According to ML-r²SCAN+rVV10, melt-quenched amorphous Se0.64Sb0.19S0.17 (remark: a learned potential made the glass) has a density of 4.4 g/cm³.

According to ML-HSE06 + SOC, the interface of AlP0.25Sb0.75 with In0.125Al0.6875Ga0.1875As0.4375Sb0.5625 (substrate: InP(001)) (remark: this method failed a lab check) has a hole barrier from the first layer into the second of 0.0 eV.